Rough figures, taken from calculations and perturbed at random

## monoclinic HfO2, N at an interstitial site immediately neighbouring Ti occupying one Hf site
approximate HSE06 results
remark: Ti_Hf–N_i can rearrange into a lower defect; N_i can rearrange into a lower defect
binding energy (attraction positive) for Ti_Hf(0) + N_i(-1) → Ti_Hf–N_i(-1): 0.89 eV